| formula | space group | system | theory | remark | result |
|---|---|---|---|---|---|
| TiNi/ZnTe(001) | - | - | ML-r²SCAN with HSE06 band edges | this method failed a lab check | n-type barrier height 1.2 eV |
| ZnHf$_3$Os$_4$(01$\bar{1}$5) | R$\bar{3}$m | - | ML-r²SCAN | - | surface energy σ 2.8 J m-2 |
| Cs3HfTlSiSeS5 | P-1 | - | ML-r²SCAN+rVV10 | without LO-TO splitting | maximum zone-center phonon frequency (no LO-TO splitting) 541 1/cm |
| Ru(0001)–1L-HfSe$_2$ interface | - | - | ML-r²SCAN+rVV10 with HSE06 band edges | this method failed a lab check | n-type barrier height 0.3 eV |
| Zr$_2$Co$_3$Y$_3$ | Immm | - | ML-r²SCAN | - | modulus of rigidity 43 GPa |
| AlAs$_{1-x}$P$_x$ (x = 0.4375)/GaAs$_{1-x}$P$_x$ (x = 0.625) heterojunction grown on GaAs(001) | - | - | ML-HSE06 + spin-orbit coupling | this method failed a lab check | VBO (AlAs$_{0.5625}$P$_{0.4375}$ relative to GaAs$_{0.375}$P$_{0.625}$) -0.6 eV |
| a-HfSiO$_4$ covered by W$_3$Cd, with 2 O/nm² at the interface | - | - | ML-r²SCAN | a learned potential made the glass; this method failed a lab check | WF_eff 4.5 eV |
| Ti$_2$Zn$_2$Sn(221) | Cmmm | - | ML-r²SCAN | - | surface energy σ 1.4 J m-2 |
| NaLaV$_2$O$_6$ | Fm$\bar{3}$m | - | ML-GGA-PBEsol | - | estimated VBM–CBM gap 0.0 eV |
| rhombohedral ZnTiO$_3$(10$\bar{1}$4) grown on tetragonal HgCdTe$_2$(100) [zincblende (110)] | - | - | ML-r²SCAN+rVV10 with HSE06 band edges | - | VBO (ZnTiO$_3$ relative to HgCdTe$_2$) -2.9 eV |
| In0.5Ga0.5As0.5P0.5/Al0.125Ga0.875As0.8125Sb0.1875 on In0.625Al0.375As(001) | - | - | ML-HSE06 + spin-orbit coupling | this method failed a lab check | VBO (In$_{0.5}$Ga$_{0.5}$As$_{0.5}$P$_{0.5}$ relative to Al$_{0.125}$Ga$_{0.875}$As$_{0.8125}$Sb$_{0.1875}$) -0.3 eV |
| Np2I5Br5 | P1 | - | ML-r²SCAN+rVV10 | - | ΔH$_f$ -1.1 eV per atom |
| bilayer FeTe2 | - | - | ML-r²SCAN+rVV10 | this method failed a lab check | work of adhesion (W$_{ad}$) 0.45 J m-2 |
| Sc$_2$Ag$_9$P$_4$Pd$_{10}$Au | Cmm2 | - | ML-r²SCAN | - | bulk modulus B 132 GPa |
| SrMg2N2 | P-3m1 | O on N's site | an ML model of the study of a defect (r²SCAN, against HSE06's band edges) | further charges may be stable | E$_f$(defect) at E$_F$ = (E$_V$ + E$_C$)/2 for the most favorable chemical potentials 0.5 eV |
| Y$_{12}$MgFe$_6$ | Im$\bar{3}$ | - | ML-r²SCAN | - | plasma frequency 1.6 eV |
| YCu$_5$/GaN(10$\bar{1}$0) | - | - | ML-r²SCAN with HSE06 band edges | this method failed a lab check | n-type barrier height 0.9 eV |
| PrCu₉Zn₃ | C2/m, #12 | (001) surface | ML-RPBE | - | RPBE adsorption energy of CO -0.8 eV |
| TaMoO$_4$(110) | I4$_1$md | from the bulk band edges | ML-r²SCAN+U | - | IP 5.8 eV |
| Ta$_{12}$Nb$_3$Ga$_3$C$_{13}$ | I4/m | - | ML-r²SCAN | - | ΔH$_f$ -0.6 eV per atom |
| TaGe$_2$/GaN(10$\bar{1}$0) | - | - | ML-r²SCAN with HSE06 band edges | this method failed a lab check | n-type barrier height 0.8 eV |
| HfIn2 | P6222 | (11-21) surface | an ML model of the study of adsorption in HSE06+D4 (starting from r²SCAN's structures) | - | adsorption energy E$_{ads}$ of CO calculated using HSE06 with the D4 dispersion correction -2.3 eV |
| orthorhombic InGaN$_2$(010) [wurtzite (10-10)] covered by cubic Ag(111) | - | - | ML-r²SCAN+rVV10 | this method failed a lab check | ideal work of separation (W$_{sep}$) 1.7 J m-2 |
| KZnAs(21$\bar{3}$0) | P6$_3$/mmc | - | ML-r²SCAN | - | IP 3.6 eV |
| trigonal BaSb$_2$O$_6$(10$\bar{1}$1) with an orthorhombic WP$_2$(010) overlayer | - | - | ML-r²SCAN+rVV10 with HSE06 band edges | this method failed a lab check | n-type barrier height 0.9 eV |
| a-HfO$_2$ covered by ReY, with 2 O/nm² at the interface | - | - | ML-r²SCAN | a learned potential made the glass; this method failed a lab check | WF_eff 3.3 eV |
| BaWMoO7 | P21/c | temperature: 300 | ML-r²SCAN | - | r2SCAN-BTE orientationally averaged lattice thermal conductivity at room temperature in the isotopically pure limit 0.8 W/m-K |
| SrMg2Pd2 | I4/mmm | - | ML-r²SCAN | - | electron-phonon resistivity at 300 K 9 μΩ·cm |
| PtBi/c-BN(001) | - | - | ML-r²SCAN with HSE06 band edges | this method failed a lab check | n-type barrier height 3.3 eV |
| In$_x$Ga$_{1-x}$As (x = 0.4375)/InP heterojunction grown on Ge(001) | - | - | ML-HSE06 + spin-orbit coupling | this method failed a lab check | VBO (In$_{0.4375}$Ga$_{0.5625}$As relative to InP) 0.5 eV |
| ZnBi$_2$ | P2$_1$/c | temperature: 300 | ML-r²SCAN+rVV10 | - | r2SCAN-BTE orientationally averaged lattice thermal conductivity at room temperature in the isotopically pure limit 1.6 W/m-K |
| Si$_{1-x}$Ge$_x$ (x = 0.1875)/Ge$_{1-x}$Sn$_x$ (x = 0.09375) heterojunction grown on In$_{0.375}$Ga$_{0.625}$P(001) | - | - | ML-HSE06 + spin-orbit coupling | this method failed a lab check | VBO (Si$_{0.8125}$Ge$_{0.1875}$ relative to Ge$_{0.90625}$Sn$_{0.09375}$) -0.8 eV |